Crystal & Symmetry & Case & Method & Remark & Result \\
\hline
LiGa2AgTe3O & P21 & Mg substitutional on Ga (Mg_Ga), in the growth regime where the defect forms most readily & ML-r2SCAN+rVV10 with HSE06 band edges & further charges may be stable & midgap formation energy 1.24 eV \\
BaO-terminated BaTiO3(001) with a Li(110) overlayer & - & - & ML-r2SCAN+rVV10 & this method failed a lab check & ideal work of separation (W_sep) 0.79 J/m2 \\
Li4OI2 & I4/mmm & La substitutional on I (La_I) & ML-r2SCAN with HSE06 band edges & further charges may be stable & (0/-1) thermodynamic transition level above the valence band edge 3.64 eV \\
Sc2HfN2 & Immm & - & ML-r²SCAN & - & predicted bandgap energy 0.00 eV \\